Surrogate-model predictions

According to ML-HSE, the C-O pair (C_O–O_i) in alpha-quartz silica in P3_221 has a binding energy for Fermi level in the middle of the gap (> 0 is attractive) of 4.55 eV. According to ML-predicted HSE, the Ba-Ga pair (Ba_Al–Ga_Al) in theta-alumina has a binding energy for neutral defects (> 0 is attractive) of 0.1 eV. At the ML-HSE level, the Ba-Sc pair (Ba_Zr–Sc_Zr) in monoclinic zirconia in P2_1/c shows a binding energy for Ba_Zr (q = -2) + Sc_Zr (q = -1) ⇌ (Ba_Zr–Sc_Zr) (q = -3) (> 0 is attractive) of -0.16 eV. According to surrogate HSE, the Li-Mg pair (Li_Y–Mg_Y) in cubic yttrium oxide has a binding energy for Li_Y (q = 0) + Mg_Y (q = 0) ⇌ (Li_Y–Mg_Y) (q = 0) (> 0 is attractive) of 1.19 eV. At the ML-estimated HSE level, the C-Hf pair (C_O–Hf_Si) in sinoite (disilicon dinitride oxide) (remark: shallow levels aren't counted) shows a (-1/0) level relative to the valence band maximum of 2.7 eV. According to ML-estimated HSE, the C-Na pair (C_Si–Na_Si) in 4H-silicon carbide (remark: shallow levels aren't counted) has a (-2/-1) level relative to the valence band maximum of 1.59 eV. According to surrogate HSE, F on O's site next to P on La's site in rhombohedral LaAlO3 in R-3c has a binding energy for F_O (q = +1) + P_La (q = -3) ⇌ (F_O–P_La) (q = -2) (> 0 is attractive) of 0.8 eV. At the ML-predicted HSE level, Mg on C's site next to interstitial vanadium (V, which isn't a vacancy) in C in Fd-3m (remark: shallow levels aren't counted) shows a (0/+1) level relative to the valence band maximum of 2.14 eV. According to surrogate HSE, the Hf-Hf pair (Hf_Ga–Hf_Ga) in gallium nitride has a binding energy for Hf_Ga (q = +1) + Hf_Ga (q = +1) ⇌ (Hf_Ga–Hf_Ga) (q = +2) (> 0 is attractive) of -0.37 eV. At the ML-estimated HSE level, the K-vacancy pair (K_Ga–V_Zn) in IGZO in P2/m (an ordered alloy) (remark: shallow levels aren't counted) shows a (-1/0) level relative to the valence band maximum of 1.38 eV. According to ML-r²SCAN, interstitial N diffusion in polar orthorhombic hafnium oxide in Pca2_1 (q=-3) has a migration barrier of 1.33 eV. At the ML-HSE level, the Hf-P pair (Hf_Al–P_Al) in aluminum arsenide (remark: shallow levels aren't counted) shows a (0/+1) level's depth below the conduction band minimum of 0.25 eV. At the ML-estimated HSE level, diffusion of Ga-site Hf via Ga vacancies in gallium antimonide (q=-2) shows a migration barrier of 2.08 eV. At the ML-HSE level, the Te-Be pair (Te_S–Be_i) in sphalerite (zinc sulfide) shows a binding energy for Fermi level in the middle of the gap (> 0 is attractive) of 0.19 eV. According to surrogate HSE, Hf on In's site next to S on O's site in bixbyite In2O3 in Ia-3 has a binding energy for Fermi level at the host's own trapped hole's level (> 0 is attractive) of -1.72 eV. According to surrogate HSE, the Al-Mg pair (Al_Sn–Mg_Sn) in rutile tin dioxide in P4_2/mnm has a binding energy for Al_Sn (q = 0) + Mg_Sn (q = +1) ⇌ (Al_Sn–Mg_Sn) (q = +1) (> 0 is attractive) of 1.01 eV.